Estimated by a model fitted to DFT

Within surrogate hybrid DFT (HSE06), the complex formed by an aluminum-for-hafnium substitution and manganese at an interstitial site in baddeleyite-type HfO2 is found to have a binding energy of the complex for EF at midgap (energy cost of separating the pair) of 1.55 eV.